Approximate values: calculated results with some random noise added.

Approximate HSE06 predicts the energy of the highest saddle point for an impurity jump for diffusion of O-site F via O vacancies in rutile tin(IV) oxide (P42/mnm, triply positive) (remark: The guest and the vacancy have formal charges of one sign, so they may repel, and be kept together only by the definition) to be 1.42 eV.
Entry for Hf on In's site next to Si on In's site in bixbyite In2O3 (Ia-3): approximate PBE0 E_bind (positive means attraction) for Hf_In^{•} + Si_In^{•} → (Hf_In-Si_In)^{••} = 0.3 eV.
The approximate r2SCAN energy to transfer the dopant from the Si0.25Ge0.75 interior to the interface for Ga in place of Ge or Si at the interface of Ge on Si0.25Ge0.75(001) (1.59×10¹⁴ per cm²) (remark: the alloy is an ordered stand-in) is about -0.1 eV.
Estimated (3+/+) defect level above the top of the valence band for the Sc_Hf–S_O pair in monoclinic hafnium(IV) oxide (P21/c) (remark: a level of S_O–Sc_Hf may be missing) (approximate PBE0): about 2.15 eV.
Q: What is the approximate r2SCAN energy of the lowest-lying structure found with net charge 0 and pair distance 4.31 Å, referenced to the closest pair for the N_O–Hf_In pair in c-diindium trioxide? A: about 0.24 eV.
Approximate HSE06 puts the E_bind (positive means attraction) for neutral pair from neutral constituents for the Sc_Mg–Na_Mg pair in magnesium monoxide at about 6.23 eV.
With the approximate HSE06 functional, the E_bind (positive means attraction) for neutral pair from neutral constituents for F on O's site next to N on O's site in HfO2 (Pca21) works out to 3.71 eV.
The migration barrier along [0 0 1] that approximate HSE06 assigns to Sn diffusing interstitially in orthorhombic disilicon dinitride oxide (Cmc21, net charge 0) is 1.23 eV.
Modelling Te in place of As or P at the interface of In0.5Ga0.5As on InP(001) (1.43×10¹⁴ per cm²) with approximate r2SCAN, one finds that the energy to transfer the dopant from the In0.5Ga0.5As interior to the interface is about 0.11 eV.
In approximate HSE06 + spin-orbit coupling, the conduction band offset of Al0.625Ga0.375P0.75Sb0.25 with respect to Si0.03125Ge0.96875 associated with Si0.03125Ge0.96875/Al0.625Ga0.375P0.75Sb0.25 on ZnS0.625Te0.375(110) (remark: this method failed a lab check: barrier for electrons) is 0.0 eV.
Here the migration barrier along [0 0 1] for Si diffusing interstitially in rutile tin(IV) oxide (P42/mnm, net charge +4) (remark: In r2SCAN a form with the displaced host atom further from the guest, or the host further rearranged, lies up to 0.2 eV below the lowest compact form) is given by approximate HSE06 as about 0.3 eV.
We consider Fe_Al or Fe_Ga at the AlN/GaN(0001) interface (2.85×10¹⁴ per cm²), for which the approximate HSE06 energy to transfer the dopant from the AlN interior to the interface is 0.05 eV.
What does approximate r2SCAN give for the energy to transfer the dopant from the Si0.5Ge0.5 interior to the interface of substitutional Se on Ge or Si sites at the Si0.5Ge0.5/Ge(001) interface (0.78×10¹⁴ per cm²) (remark: the alloy is an ordered stand-in)? about 0.09 eV.
The approximate HSE06 functional places the metastable (0/-) defect level below the bottom of the conduction band for a H_i center in baddeleyite (zirconium(IV) oxide) at about 2.2 eV.
Estimated valence band offset of In0.6875Ga0.3125As with respect to In0.6875Al0.3125P for the interface of In0.6875Ga0.3125As with In0.6875Al0.3125P (substrate: InP(001)) (approximate HSE06 + spin-orbit coupling): 0.66 eV.
Note on Si on Al's site next to a vacancy of O in θ-Al2O3 (C2/m) (remark: Si_Al–v_O(-4) can rearrange into a lower defect; some electrons of Si_Al–v_O(-4) may be the host's own; Si_Al–v_O(-4) may not be converged): (-/4-) defect level below the bottom of the conduction band with approximate HSE06 is -0.11 eV.
